{"formula": "In0.1875Al0.8125As/Al0.375Ga0.625As0.6875Sb0.3125 on GaAs(001)", "xc": "ML-HSE06+SOC", "remark": "this method failed a lab check", "conduction band offset (Al0.375Ga0.625As0.6875Sb0.3125 relative to In0.1875Al0.8125As) [eV]": 0.20}
{"formula": "In0.0625Al0.3125Ga0.625N/InxAl1−xN (x = 0.1875), strained to Al0.5625Ga0.4375N (0001)", "xc": "ML-HSE06+SOC", "remark": "this method failed a lab check", "conduction band offset (In0.1875Al0.8125N relative to In0.0625Al0.3125Ga0.625N) [eV]": 0.12}